Properties predicted by machine learning for known or invented materials:

According to ML-HSE06, the (001) surface of Fe5O7F3 in Pmn21 (from the bulk band edges) has an ionization energy of 7.6 eV.

According to ML-r²SCAN with HSE06 band edges, a chlorine-for-oxygen substitution in orthorhombic NaW2O5(AsO4) in P212121, orthorhombic (in the growth that favours it most) (remark: further charges may be stable) has a defect formation enthalpy with the Fermi energy at midgap of 0.0 eV.

According to ML-r²SCAN, CuMgPa2O7 in P21/c has a formation energy from the elements of -3.1 eV atom⁻¹.

According to ML-r²SCAN, GaAs(001) covered by Pt3Sn has a specific interfacial energy of 0.3 J m-2.

According to ML-r²SCAN, a cubic InTaF6(221) slab in Fm-3m, cubic (from the bulk band edges) has an ionization energy of 7.3 eV.

According to ML-r²SCAN+rVV10, Bi2AsPS7 in P-1 has a modulus of elasticity in shear of 13 GPa.

According to ML-r²SCAN, B16Co22Fe62 metallic glass (remark: a learned potential made the glass; the modulus is about 15% above a fully relaxed glass's) has a Young's modulus E of 169 GPa.

At the ML-r²SCAN level, cubic Mg2Rh6N in Fm-3m, cubic shows an intraband plasma frequency of 5.1 eV.